Estimated by a model fitted to DFT

When Ru_Ge–V_Ge pair in the +2 charge state in Ge (Fd-3m) (diamond-cubic) is calculated with surrogate r2SCAN, the hopping barrier for long-range diffusion is 1.73 eV. We ran ML-predicted HSE06 on a complex of substitutional carbon on the oxygen sublattice and oxygen at a scandium site in bixbyite Sc2O3 and found that its charge-conserving binding energy for C_O(0) + O_Sc(-1) → C_O–O_Sc(-1) is 4.48 eV. We ran ML-r2SCAN on P on interstitial sites [+1] in 4H-SiC and found that its migration enthalpy is 1.73 eV. When Fe_i^+3 in SiGe (ordered zinc-blende) is calculated with ML-predicted r2SCAN, the migration barrier is 0.88 eV. When the Ta_In substitutional defect in the first coordination shell of substitutional W on the Zn site in crystalline InGaZnO4, with Ga and Zn ordered in rows is calculated with ML-HSE06, the association energy for Ta_In(+2) + W_Zn(+4) → Ta_In–W_Zn(+6) is -1.73 eV. We ran surrogate HSE06 on a complex of one Ga atom in place of a host O atom and substitutional Ti on the Hf site at nearest-neighbour separation in HfZrO4 (Pc) (an ordered alloy) (remark: shallow levels aren't counted) and found that its ε(+5/+3) referenced to the valence band edge is 2.1 eV. When Cd at a Ga site beside Ba substituting for Ga in wurtzite GaN (P63mc) is calculated with ML-estimated HSE06 (remark: shallow levels aren't counted), the thermodynamic 0/-1 level above the valence band is 0.99 eV. We ran ML-predicted HSE06 on the first-neighbour pair formed by substitutional Ge on the Mo site and Na at an interstitial site in 2H-MoS2 (P63/mmc) and found that its binding energy with the Fermi level at the conduction band's bottom is 1.02 eV. We ran ML-estimated HSE06 on a nearest-neighbor pair of a Cu atom at an interstitial site and a V_Zr vacancy in baddeleyite (ZrO2) (remark: shallow levels aren't counted) and found that its ε(+1/-1) above the valence band maximum is 1.46 eV. We ran ML-HSE06 on a nearest-neighbor pair of an O interstitial and an extra, interstitial Cr atom in Si-I and found that its binding energy, neutral complex from neutral partners is 0.55 eV. We ran ML-HSE06 on a complex of Sc replacing a Si atom and Sr at a Si site in alpha-quartz SiO2 (P3221) and found that its stabilization energy of the pair in Sc_Si(-1) + Sr_Si(-2) → Sc_Si–Sr_Si(-3) is -1.49 eV. When niobium substituting for germanium paired with silicon on the germanium site in rutile GeO2 is calculated with surrogate HSE06, the binding energy (positive if they attract) (Nb_Ge(+1) + Si_Ge(0) → Nb_Ge–Si_Ge(+1)) is 0.11 eV. When Ag on the Ti site next to a Cu_i interstitial in rutile TiO2 (P42/mnm) is calculated with ML-predicted HSE06, the defect-pair binding energy for Ag_Ti(+1) + Cu_i(+2) → Ag_Ti–Cu_i(+3) is 0.25 eV. We ran ML-HSE06 on the Ga monovacancy with a single Ca atom replacing Ga as its nearest neighbour in β-Ga2O3 and found that its pair binding energy (Ca_Ga(-1) + v_Ga(-2) → Ca_Ga–v_Ga(-3)) is -0.2 eV. We ran ML-predicted r2SCAN on interstitial Ta in charge state 0 in zinc-blende AlAs and found that its long-range migration barrier is 1.72 eV. We ran ML-predicted r2SCAN on diffusing S interstitials, q = 0 in HfO2 (Pca21) (polar orthorhombic) and found that its rate-limiting migration barrier is 0.86 eV.